Machine-learning estimates, not calculations

formula & theory & remark & result \\
\hline
ZrMo$_{2}$(110)/TiAl(001) stack & ML-r²SCAN+rVV10 & - & ideal work of separation (W$_{sep}$) 4.44 J m-2 \\
Ge(100)/BaZnOS(010) stack & ML-r²SCAN+rVV10 & - & ideal work of separation (W$_{sep}$) 0.69 J m-2 \\
I41/amd WB(112) on P4/nmm BiOI(001) & ML-r²SCAN+rVV10 & this method failed a lab check: work of separation & ideal work of separation (W$_{sep}$) 0.54 J m-2 \\
Fm-3m MgSe(100) on Fm-3m Li2O(111) & ML-r²SCAN+rVV10 & - & ideal work of separation (W$_{sep}$) 0.46 J m-2 \\
Ba$_{3}$Nb$_{2}$O$_{8}$(01-12)/AlInAs$_{2}$(100) [zincblende (110)] stack & ML-r²SCAN+rVV10 & - & ideal work of separation (W$_{sep}$) 1.43 J m-2 \\
Re(0001) on BaF2(110) (fluorite structure) & ML-r²SCAN+rVV10 & this method failed a lab check: a work of adhesion's change between two substrates & separation work 0.45 J m-2 \\
Cmce Ga(001) on Im-3m K(111) & ML-r²SCAN+rVV10 & - & ideal work of separation (W$_{sep}$) 1.2 J m-2 \\
P21/c Pt5Se4(001) on Pnnm Pd2B(010) & ML-r²SCAN+rVV10 & - & ideal work of separation (W$_{sep}$) 1.85 J m-2 \\
AlInP$_{2}$(100) [zincblende (110)]/hexagonal BN(0001) stack & ML-r²SCAN+rVV10 & - & ideal work of separation (W$_{sep}$) 0.28 J m-2 \\
Pm-3m AuZn(100) on C2/m As2Te3(001) & ML-r²SCAN+rVV10 & this method failed a lab check: work of separation & ideal work of separation (W$_{sep}$) 1.16 J m-2 \\
TaNi$_{2}$(112)/CoSi(110) stack & ML-r²SCAN+rVV10 & - & ideal work of separation (W$_{sep}$) 4.46 J m-2 \\
Pm-3m ZrRu(100) on Fddd Ag2SO4(011) & ML-r²SCAN+rVV10 & this method failed a lab check: work of separation & ideal work of separation (W$_{sep}$) 2.93 J m-2 \\
P21/m HfTe3(001) on P31c Ge3N4(10-10) & ML-r²SCAN+rVV10 & this method failed a lab check: work of separation & ideal work of separation (W$_{sep}$) 0.94 J m-2 \\
monoclinic HfO$_{2}$(111)/ZnO$_{2}$H$_{2}$(001) stack & ML-r²SCAN+rVV10 & - & ideal work of separation (W$_{sep}$) 1.39 J m-2 \\
Pt$_{2}$Ge(10-11)/VP(10-10) stack & ML-r²SCAN+rVV10 & - & ideal work of separation (W$_{sep}$) 2.54 J m-2 \\
Ba$_{3}$SnO(100)/LaCd(110) stack & ML-r²SCAN+rVV10 & - & ideal work of separation (W$_{sep}$) 1.34 J m-2 \\
CuGaS$_{2}$(101)/NaCl(110) stack & ML-r²SCAN+rVV10 & - & ideal work of separation (W$_{sep}$) 0.42 J m-2 \\
Co$_{2}$MnSi(111)/TiAl$_{3}$(112) stack & ML-r²SCAN+rVV10 & - & ideal work of separation (W$_{sep}$) 3.9 J m-2 \\
CdP₂(100) (Pna2₁)/Cu₂ZnGeS₄(110) (I-42m) interface & ML-r²SCAN+rVV10 & - & ideal work of separation (W$_{sep}$) 0.72 J m-2 \\
Fm-3m InTe(100) on Fd-3m Pd13Te3(100) & ML-r²SCAN+rVV10 & - & ideal work of separation (W$_{sep}$) 2.04 J m-2 \\
ScNi$_{2}$(110)/Ru(0001) stack & ML-r²SCAN+rVV10 & - & ideal work of separation (W$_{sep}$) 4.56 J m-2 \\
TaS$_{2}$(0001)/MgO(100) stack & ML-r²SCAN+rVV10 & this method failed a lab check: work of separation & ideal work of separation (W$_{sep}$) 0.68 J m-2 \\
Ru$_{2}$Si(100)/K$_{2}$Se$_{3}$(010) stack & ML-r²SCAN+rVV10 & this method failed a lab check: work of separation & ideal work of separation (W$_{sep}$) 2.84 J m-2 \\
InGaO$_{3}$(10-10)/YVO$_{4}$(110) stack & ML-r²SCAN+rVV10 & - & ideal work of separation (W$_{sep}$) 1.02 J m-2 \\